{"compound": "LuIr2(100)/SiO2(101) (P41212) interface", "method": "ML-r2SCAN+rVV10 with HSE06 band edges", "remark": "this method failed a lab check", "n-type SBH [eV]": 2.59}
{"compound": "Bi(0001)/ZnSe(110) interface", "method": "ML-r2SCAN+rVV10 with HSE06 band edges", "remark": "this method failed a lab check", "n-type SBH [eV]": 0.76}
{"compound": "Pm-3m SrTl(100) on Pnna GeAsSe(001)", "method": "ML-r2SCAN+rVV10 with HSE06 band edges", "remark": "this method failed a lab check", "n-type SBH [eV]": 1.05}
{"compound": "Ca(110)/CsF(110) interface", "method": "ML-r2SCAN+rVV10 with HSE06 band edges", "remark": "this method failed a lab check", "n-type SBH [eV]": 0.50}
{"compound": "P63/mmc ZrNi3(10-10) on P-4m2 InGaSb2(100) [zincblende (110)]", "method": "ML-r2SCAN+rVV10 with HSE06 band edges", "remark": "this method failed a lab check", "n-type SBH [eV]": -0.04}
{"compound": "Nb(100)/LaCuO2(01-12) interface", "method": "ML-r2SCAN+rVV10 with HSE06 band edges", "remark": "this method failed a lab check", "n-type SBH [eV]": 1.06}
{"compound": "P4/mbm Hf3Si2(110) on P3121 BiPO4(0001)", "method": "ML-r2SCAN+rVV10 with HSE06 band edges", "remark": "this method failed a lab check", "n-type SBH [eV]": 1.73}
{"compound": "TiAl3(001)/NdCuS2(011) interface", "method": "ML-r2SCAN+rVV10 with HSE06 band edges", "remark": "this method failed a lab check; 4f levels left out", "n-type SBH [eV]": 0.72}